A fitted model's guesses (not simulated directly):

cobalt tantalum ruthenium telluride (Co2TaRu5Te2) (space group I4)
functional: ML-r2SCAN meta-GGA
volume-normalised absorption cross-section of a small spherical particle in water over 700–1350 nm: 2.99 μm²/μm³

I-43m Li3NbO4(110) on P63/mmc WS2(0001)
functional: ML-r²SCAN+rVV10
shortest nearest-neighbor distance across the interface: 2.79 Å

Sc3Au (space group P4/mmm)
functional: ML-r2SCAN meta-GGA
Poisson's ratio: 0.283

Ba12LaNbCu3Sn2 (space group P-43m)
functional: ML-r2SCAN meta-GGA
resistivity–mean free path product (ρλ): 76 ×10⁻¹⁶ Ω m²

Fe2Mo2O7 (space group I41/a)
functional: ML-r²SCAN+U
elastic anisotropy (universal index): 0.102

hafnium cobalt germanide (Hf24CoGe15) (space group Imm2)
functional: ML-r2SCAN meta-GGA
ferromagnetic stabilization energy relative to the lowest competing magnetic order: -3 meV per magnetic atom

Er6Sc2Cr3Si7W3C3 (space group Cm)
functional: ML-r2SCAN meta-GGA
single-crystal elastic constant C11: 237 GPa

thallium uranium bromide (TlUBr6) (space group R-3)
functional: ML-r²SCAN+U
zero-point energy: 16.5 meV atom⁻¹

lithium chloride (LiCl) (space group Fm-3m)
functional: ML-r²SCAN+rVV10
highest LO phonon frequency at Γ: 394 cm-1

intermetallic PuNb2 (space group Fd-3m)
functional: ML-r2SCAN meta-GGA
L*: 82.8

actinium aluminum chromium sulfide (Ac3AlCrS7) (space group Fm-3m), at 300 K
functional: ML-r2SCAN meta-GGA
frequency at 50% cumulative lattice thermal conductivity: 31.6 cm-1

calcium palladium arsenide (Ca2Pd3As2) (space group R3m)
functional: ML-r2SCAN meta-GGA
V/N: 19.9 Å3/atom

ruthenium silicide (Ru3Si) (space group P63/mmc)
functional: ML-r2SCAN meta-GGA
energy of cohesion: 5.94 eV atom⁻¹

NiSe (space group P63/mmc)
functional: ML-r2SCAN meta-GGA
largest phonon frequency in the Brillouin zone: 237 cm-1

intermetallic Ti4MoIrRu2 (space group R3m)
functional: ML-r2SCAN meta-GGA
electron spin polarisation at ε_F: 4 %

ordered Mg0.5Cd0.5S (space group P1), substitutional aluminum on the magnesium site
functional: ML-HSE06 hybrid DFT
remark: further charges may be stable
E_CBM - E(+/0): 0.04 eV

C17H16Br2Cl4 (space group P-1)
functional: ML-r2SCAN meta-GGA
r2SCAN band gap before spin-orbit correction: 3.48 eV

Sr2YInS5 (space group Cmc21), at 300 K
functional: ML-r2SCAN meta-GGA
frequency at 90% cumulative lattice thermal conductivity: 136 cm-1

magnesium vanadium oxide (Mg3V2O8) (space group R-3m), substitutional tungsten on the magnesium site, in the growth that favours it most
functional: ML-r²SCAN with HSE06 band edges
remark: further charges may be stable
defect formation energy at the valence band maximum (q = -1): 8.33 eV

CuAu(101)/LiGaO2(010)
functional: ML-r²SCAN+rVV10
remark: this method failed a lab check
W_ad (capped at 2γ_metal): 1.13 J/m²

Fe2CaSnSe3S (space group Cm)
functional: ML-r2SCAN meta-GGA
heat of formation with spin-orbit effects included: -0.84 eV atom⁻¹

BaSrGeP (space group C2/m)
functional: ML-r²SCAN+rVV10
single-crystal elastic constant C12: 22 GPa

CaY4Sb4Te (space group P63mc)
functional: ML-r²SCAN+rVV10
energy of cohesion: 4.80 eV atom⁻¹

Ga4Ge2Bi2Sb (space group Immm)
functional: ML-r2SCAN meta-GGA
heat of formation with spin-orbit effects included: 0.13 eV atom⁻¹